Surrogate-model predictions

## tetragonal titanium aluminide (001) on hexagonal BaAgP(101̄0)
ML-estimated r²SCAN+rVV10 results
remark: this method failed a lab check: work of separation
work of separation: 2.19 J/m^2

## marcasite-type copper diselenide (101) on cubic gallium antimonide (110)
ML-estimated r²SCAN+rVV10 results
remark: this method failed a lab check: work of separation
work of separation: 0.7 J/m^2